Output of a DFT surrogate for materials that may not exist (not calculations)

CuFe₄Pd₁₇Pt₂ (Amm2) by ML-DFT (r2SCAN) => size of the spin polarisation at Fermi level 50 %
Fe₂Mg₃O₉S (P3̄m1) by ML-DFT (r2SCAN) => magnon bandwidth 85 meV
BiIn2Te4I (Pnma) by ML-r2SCAN+rVV10 shifted to the HSE06 gap => efficiency of an ideal solar cell 0.5 μm thick by direct absorption 23 %
MgCd2ZnTe4 (I-42m) by ML-hybrid DFT (HSE06) => predicted least direct gap 2.1 eV
Ba₃N₄O₉Si₆ (P3) by ML-r2SCAN shifted to the HSE06 gap => refractive index at 589 nm 1.8
LiLuO₂ (P3m1) by ML-DFT (r2SCAN) => highest longitudinal phonon frequency at gamma 685 cm-1
AsBi₄Fr₃O₉ (P2₁/m), calculated at 300 K by ML-r2SCAN+rVV10 => lattice thermal conductivity in 100 nm grains 0.7 W/(m K)
As₂CPt₄ (I4/mmm) by ML-DFT (r2SCAN) => bulk over shear modulus 3.5
Au₂Cu₃Sr (P6/mmm) by ML-DFT (r2SCAN) => interband ε2 (0.5 eV) 56
Ag₂PtZn₂ (R3̄m) by ML-DFT (r2SCAN) => reflectance (450 nm) 51 %
AgMg(110) in contact with OsO₂(110) (rutile structure) by ML-r2SCAN+rVV10 => spacing 1.1 Å
ScPtGa (P63/mmc) by ML-DFT (r2SCAN) => permittivity at 633 nm (ε1) -1